These calculated values have been blurred a little, so none is exact

formula & symmetry & system & functional & remark & result \\
\hline
IGZO (InGaZnO4) & P2/m & pair made of a zinc vacancy and an aluminum substitutional on zinc, ordered alloy phase & approximate DFT-HSE06 & the host may rearrange around v_Zn(0) & E_bind (neutral pair from neutral constituents, positive = bound) 2.86 eV \\
β-gallium(III) oxide & C2/m & iron hopping between interstitial positions, q = +2, unpaired electrons: 4 & approximate DFT-r2SCAN & - & migration barrier Em in the [0 1 0] direction 0.28 eV \\